A fitted model's guesses for materials that may not exist.

ML-r²SCAN+rVV10 with HSE06 band edges predicts that Si at the B position in B1 Se3 Tl3 (space group P2_1/m) (remark: further charges may be stable) has a transition level below conduction band (+1/0) of 0.65 eV.
ML-r2SCAN gives As1 Cu1 Zr1 (space group I4/mmm) a Debye temperature of 364 K.
ML-r2SCAN gives O2 Pb1 Pr1 (space group Pn-3) an elastic constant (C11) of 97 GPa.
ML-r²SCAN+U and HSE06 predicts that SrCeMnCrO6 (space group P21) has a largest harvesting figure of 0.75 GPa.
ML-r2SCAN predicts that Ba5LaTa4 (space group C2/m) has a reflectance (633 nm) of 48.5 %.
ML-DD-RSH-CAM gives Si at the As position in As1 P1 Zn1 Zr1 (space group Cc) (remark: further charges may be stable) a transition level below conduction band (0/-1) of 1.02 eV.
ML-r2SCAN gives MgPt2Cu2 (space group C2/m) a mean sound speed of 2.25 km/s.
ML-r²SCAN+rVV10 gives amorphous B29C31N40 (2.970 g/cm3) (remark: a learned potential made the glass) a mean bond length of 1.482 Å.